{"formula": "glassy Zr₁₇.₂Al₁₆.₈Zn₇O₄₄.₃N₁₄.₈", "xc": "ML-DFT-r2SCAN", "remark": "a learned potential made the glass", "static k value": 17.4}
{"formula": "amorphous Zn66Si18Sn16 oxide", "xc": "ML-DFT-r2SCAN", "remark": "a learned potential made the glass", "static k value": 11.5}
{"formula": "amorphous Fe52Nb48 oxide", "xc": "ML-DFT-r2SCAN", "remark": "a learned potential made the glass", "static k value": 20.2}
{"formula": "amorphous Mo72Pt28 oxide", "xc": "ML-DFT-r2SCAN", "remark": "a learned potential made the glass", "static k value": 13.8}
{"formula": "glassy Hf-Zn-Nb-O (cation ratio Hf:Zn:Nb = 85:8:7)", "xc": "ML-DFT-r2SCAN", "remark": "a learned potential made the glass", "static k value": 19.7}
{"formula": "amorphous Hf60Si36Fe4 oxide", "xc": "ML-DFT-r2SCAN", "remark": "a learned potential made the glass", "static k value": 11.6}
{"formula": "amorphous Si72B21Fe7 oxynitride with 69% N", "xc": "ML-DFT-r2SCAN", "remark": "a learned potential made the glass", "static k value": 7.09}
{"formula": "glassy Si₃₁.₁B₆.₈O₄₁.₆N₂₀.₅", "xc": "ML-DFT-r2SCAN", "remark": "a learned potential made the glass", "static k value": 4.90}
{"formula": "amorphous Bi49Ti26W15Ni10 oxide", "xc": "ML-DFT-r2SCAN", "remark": "a learned potential made the glass", "static k value": 25.6}
{"formula": "glassy Si₁₉.₂Y₁₅.₆Hf₄.₃O₄₂N₁₈.₉", "xc": "ML-DFT-r2SCAN", "remark": "a learned potential made the glass", "static k value": 13.3}
{"formula": "glassy silicon phosphorus boron lanthanum oxide (Si₀.₇₄P₀.₁₃B₀.₀₇La₀.₀₆O₂)", "xc": "ML-DFT-r2SCAN", "remark": "a learned potential made the glass", "static k value": 4.65}
{"formula": "amorphous Zn74In21Hf5 oxide", "xc": "ML-DFT-r2SCAN", "remark": "a learned potential made the glass", "static k value": 14.0}
{"formula": "amorphous Si62Fe38 oxide", "xc": "ML-DFT-r2SCAN", "remark": "a learned potential made the glass", "static k value": 5.85}
{"formula": "amorphous Al56Si25Hf19 oxynitride with 50% N", "xc": "ML-DFT-r2SCAN", "remark": "a learned potential made the glass", "static k value": 11.5}
{"formula": "amorphous Sn51Ti33Zr16 oxide", "xc": "ML-DFT-r2SCAN", "remark": "a learned potential made the glass", "static k value": 18.8}
{"formula": "glassy hafnium yttrium silicon barium oxide (Hf₀.₄₆Y₀.₂₉Si₀.₁₆Ba₀.₀₉O₁.₇₆₅)", "xc": "ML-DFT-r2SCAN", "remark": "a learned potential made the glass", "static k value": 15.5}
{"formula": "glassy potassium yttrium tungsten oxide (K₀.₄₁Y₀.₃₆W₀.₂₃O₁.₄₃₅)", "xc": "ML-DFT-r2SCAN", "remark": "a learned potential made the glass", "static k value": 11.7}
{"formula": "glassy Si₃₄.₇Al₆.₁O₂₀.₇N₃₈.₅", "xc": "ML-DFT-r2SCAN", "remark": "a learned potential made the glass", "static k value": 7.6}
{"formula": "glassy IGTO (In:Sn:Ga = 52:41:7)", "xc": "ML-DFT-r2SCAN", "remark": "a learned potential made the glass", "static k value": 15.4}
{"formula": "glassy Zr-N (41 at.% N, balance Zr, mass density 2.391 g cm⁻³)", "xc": "ML-DFT-r2SCAN", "remark": "a learned potential made the glass", "static k value": 17.9}
{"formula": "glassy Zr-Pb-O (cation ratio Zr:Pb = 76:24)", "xc": "ML-DFT-r2SCAN", "remark": "a learned potential made the glass", "static k value": 23.9}
{"formula": "glassy hafnium tantalum germanium oxide (Hf₀.₅₁Ta₀.₃₂Ge₀.₁₇O₂.₁₆)", "xc": "ML-DFT-r2SCAN", "remark": "a learned potential made the glass", "static k value": 16.1}
{"formula": "glassy Si₃₁Ca₁₂.₇O₁₉.₇N₃₆.₆", "xc": "ML-DFT-r2SCAN", "remark": "a learned potential made the glass", "static k value": 10.0}
{"formula": "glassy aluminum zirconium hafnium oxide (Al₀.₅₆Zr₀.₂₄Hf₀.₂O₁.₇₂)", "xc": "ML-DFT-r2SCAN", "remark": "a learned potential made the glass", "static k value": 14.4}
{"formula": "glassy Se-Ge-S (40 at.% Ge and 17 at.% S, balance Se)", "xc": "ML-DFT-r2SCAN", "remark": "a learned potential made the glass", "static k value": 12.5}
{"formula": "glassy titanium bismuth lead oxide (Ti₀.₄₁Bi₀.₃₃Pb₀.₂₆O₁.₅₇₅)", "xc": "ML-DFT-r2SCAN", "remark": "a learned potential made the glass", "static k value": 26.7}
{"formula": "glassy (Te₀.₆₄Ti₀.₂₄Si₀.₁₂)O₂", "xc": "ML-DFT-r2SCAN", "remark": "a learned potential made the glass", "static k value": 19.7}
{"formula": "glassy Sr₃₅.₅Na₂₀.₈O₃₉.₃N₄.₄", "xc": "ML-DFT-r2SCAN", "remark": "a learned potential made the glass", "static k value": 13.4}
{"formula": "amorphous Zr56Ti29Hf10Nb5 oxide", "xc": "ML-DFT-r2SCAN", "remark": "a learned potential made the glass", "static k value": 24.7}
{"formula": "glassy Si₂₈Al₅.₇Y₄.₂O₄₅.₄N₁₆.₈", "xc": "ML-DFT-r2SCAN", "remark": "a learned potential made the glass", "static k value": 7.19}
{"formula": "amorphous Sc42Al36Hf22 oxide", "xc": "ML-DFT-r2SCAN", "remark": "a learned potential made the glass", "static k value": 15.9}
{"formula": "glassy Ca-La-O (cation ratio Ca:La = 85:15)", "xc": "ML-DFT-r2SCAN", "remark": "a learned potential made the glass", "static k value": 15.7}